Machine-learning estimates, not calculations

ML-estimated r²SCAN+rVV10 run on RuO₂(110) grown on hexagonal NbN(101̄0) finished: work of interfacial separation = 1.55 J/m²
ML-estimated r²SCAN+rVV10 run on I4/mmm In(110) on Fd-3m YNi2(110) finished: work of interfacial separation = 2.64 J/m²
ML-estimated r²SCAN+rVV10 run on MgB₂(101̄1) grown on Li₃Sb(110) (remark: this method failed a lab check: work of separation) finished: work of interfacial separation = 1.14 J/m²
ML-estimated r²SCAN+rVV10 run on BaAu₂P₄(011) grown on ZrSiO₄(100) finished: work of interfacial separation = 0.92 J/m²
ML-estimated r²SCAN+rVV10 run on hexagonal C(0001) grown on hexagonal ZnS(0001)B (remark: this method failed a lab check: work of separation) finished: work of interfacial separation = 0.24 J/m²
ML-estimated r²SCAN+rVV10 run on Fm-3m CaS(100) on I-4 ZnAl2Se4(001) finished: work of interfacial separation = 0.77 J/m²
ML-estimated r²SCAN+rVV10 run on WN(0001) grown on Ti₃O(101̄0) finished: work of interfacial separation = 5.22 J/m²
ML-estimated r²SCAN+rVV10 run on HoHg(100) grown on AlN(112̄0) (remark: this method failed a lab check: work of separation) finished: work of interfacial separation = 2.82 J/m²